Rough figures, taken from calculations and perturbed at random

{"compound": "monoclinic zirconium oxide", "system": "interstitial Ge (Ge_{i}) diffusion, q = 0", "method": "approximate DFT-r2SCAN", "migration energy barrier E_m parallel to the (1 0 0) plane [eV]": 2.6}
{"compound": "bixbyite yttrium(III) oxide", "system": "Y-vacancy-assisted migration of Y-site Sc, q = -3", "method": "approximate DFT-r2SCAN", "migration barrier for 3D percolation [eV]": 2.85}